Approximate values: calculated results with some random noise added.

With exchange and correlation described by approximate r²SCAN, the top of the highest hop in which the guest moves for diffusion of the B_Al-V_Al complex in zinc blende AlAs (F-43m, No. 216, 3- charge state) (remark: The lowest form's or the saddle's largest moves, in the smaller cell and then in HSE06, add up to over 0.8 Å, so HSE06's value is less sure) is about 2.77 eV.
For diffusion of the Si_Ge-V_Ge complex in diamond-cubic Ge (Fd-3m, No. 227, 2- charge state, unpaired electrons: 2) (remark: The lowest form has the vacancy as far from the guest as the definition allows, so they may repel, and be kept together only by the definition; At the lowest form or the saddle a carrier is only weakly bound, and spreads over much of the supercell; If the spin changes on the way, to 0 unpaired electrons, the barrier in r2SCAN could be as low as 0.39 eV; If the spin changes on the way, to 0 unpaired electrons, the barrier in HSE06 could be as low as 0.41 eV), the approximate r²SCAN top of the highest hop in which the guest moves is 0.61 eV.
If approximate r²SCAN is used for diffusion of the S_As-V_As complex in zinc blende AlAs (F-43m, No. 216, 2+ charge state) (remark: The guest and the vacancy have formal charges of one sign, so they may repel, and be kept together only by the definition), the resulting top of the highest hop in which the guest moves is 2.20 eV.
In the case of diffusion of the Y_Al-V_Al complex in corundum Al2O3 (R-3c, No. 167, 3- charge state), the top of the highest hop in which the guest moves from approximate HSE is 2.26 eV.
Approximate r²SCAN top of the highest hop in which the guest moves for Sc migration by the vacancy mechanism in Y2O3 (Ia-3, bixbyite, on Y's site, paired with a vacancy of Y, charge -3): 2.91 eV.
Here the top of the highest hop in which the guest moves for diffusion of the Cu_Mg-V_Mg complex in rock salt MgO (Fm-3m, No. 225, 2- charge state, unpaired electrons: 1) (remark: The lowest form has the vacancy as far from the guest as the definition allows, so they may repel, and be kept together only by the definition) is given by approximate HSE as about 1.5 eV.
[approximate r²SCAN] The top of the highest hop in which the guest moves for C migration by the vacancy mechanism in In2O3 (Ia-3, bixbyite, on O's site, paired with a vacancy of O, charge 0) (remark: r2SCAN's barrier changed by -0.36 eV from the smaller supercell to the larger, so it may not be converged in the cell's size) is about 1.9 eV.
If approximate r²SCAN is used for Ag migration by the vacancy mechanism in Al (Fm-3m, fcc, on Al's site, paired with a vacancy of Al), the resulting top of the highest hop in which the guest moves is about 0.38 eV.
